Th2B3 (130) surface [Cmcm] by ML-RPBE -> H adsorption energy (RPBE) -0.88 eV
Mo2FePt3 [P4/mmm] by ML-r²SCAN -> predicted electronic band gap 0.00 eV
ZnTaO3F [P-1], Co_Ta defect by ML-HSE (remark: further charges may be stable) -> transition level ε(0/1−) measured from the VBM 1.30 eV
Na4Y2AsNbO10 [Pm] by ML-r²SCAN -> electronic part of the relative permittivity at the r²SCAN level 3.48
Ta2Pd3Se8 [Pbam], W_Ta defect by ML-HSE (remark: further charges may be stable) -> transition level ε(1+/0) measured from the VBM 0.97 eV
Ba4Ge4Se4S5 [Pca2_1], for T = 300 K by ML-r2SCAN+rVV10 -> lattice thermal conductivity without isotope scattering 0.86 W/(m K)
amorphous La2O3-SiO2-HfO2-ZrO2 (molar ratio 53.8:23.1:12.3:10.8) by ML-r2SCAN+rVV10 (remark: a learned potential made the glass) -> Young modulus 86 GPa
Na2CeTl4Co2Cl13 [P-1] by ML-r2SCAN+U+rVV10 -> mh* 36 m₀
KNaP3 [Fmmm] by ML-r²SCAN -> E_form -0.48 eV per atom
Rb2AgCdCl5 [Cmc2_1] by ML-HSE -> predicted electronic band gap 3.74 eV
Ba3Te2S [P-3m1], Ba on S's site by ML-HSE (remark: further charges may be stable) -> transition level ε(0/1−) measured from the VBM 2.46 eV
WIn15Sb8Si8 [Pmma] by ML-r2SCAN+rVV10 -> shear modulus 25.5 GPa